Estimated by a model fitted to DFT

Calculations on W hopping between interstitial positions in carborundum in F-43m (3C, neutral charge state) with surrogate r²SCAN yield a migration barrier of 2.21 eV.